| crystal | symmetry | system | method | surface energy σ [J m⁻²] |
|---|---|---|---|---|
| NbTiInO$_6$(11-22) surface | P-31c, trigonal | - | ML-DFT (r2SCAN) | 1.06 |
| NdCuSb2 | P4/nmm | (112) surface | ML-DFT-PBEsol | 0.87 |
| BeY$_6$Na$_2$SiTe$_{13}$(001) surface | P2$_1$/c, monoclinic | - | ML-r²SCAN+rVV10 | 0.41 |
| LaAlO3 | R-3c | (11-20) surface | ML-r²SCAN+rVV10 | 1.76 |
| Ni$_4$MnMg(100) surface | F-43m, cubic | - | ML-DFT (r2SCAN) | 2.02 |
| NbPbO$_3$(111) surface | Pm-3m, cubic | - | ML-DFT (r2SCAN) | 0.62 |
| SnNbPt$_2$(110) surface | Fm-3m, cubic | - | ML-DFT (r2SCAN) | 0.88 |
| Nb$_3$N$_2$(10-17) surface | R-3c, rhombohedral | - | ML-DFT (r2SCAN) | 2.54 |